Properties predicted by machine learning for real and hypothetical materials (not first-principles results).

GaAuSe2S3 (Cm) / ML-DFT-r2SCAN / low-frequency dielectric constant 11